Estimates for ideal, clean interfaces

Q: What does ML-estimated r2SCAN+rVV10 give for PtF4(110) grown on PdF4(110)?
A: The interfacial work of separation is 1.61 J m-2.

Task: estimate the ML-estimated r2SCAN+rVV10 result for PrPt2(100) grown on SrNbO3(010).
Answer: interfacial work of separation 2.94 J m-2

Task: estimate the ML-estimated r2SCAN+rVV10 result for Pd7Se4(110) grown on TiB2(0001).
Answer: interfacial work of separation 4.69 J m-2

Q: What does ML-estimated r2SCAN+rVV10 give for PrScO3(100) grown on ilmenite-type CaSnO3(10-14)?
A: The interfacial work of separation is 2.18 J m-2.

Q: What does ML-estimated r2SCAN+rVV10 give for FeNi3(110) grown on LiCl(100) (remark: this method failed a lab check: work of separation)?
A: The interfacial work of separation is 0.56 J m-2.

Q: What does ML-estimated r2SCAN+rVV10 give for Ti2N(110) grown on Sr3SnO(110)?
A: The interfacial work of separation is 1.71 J m-2.

Task: estimate the ML-estimated r2SCAN+rVV10 result for PtIn2(110) grown on cubic HfO2(110) (remark: this method failed a lab check: work of separation).
Answer: interfacial work of separation 0.93 J m-2

Task: estimate the ML-estimated r2SCAN+rVV10 result for P6/mmm YSi2(10-10) on P6/mmm TaB2(10-11).
Answer: interfacial work of separation 2.15 J m-2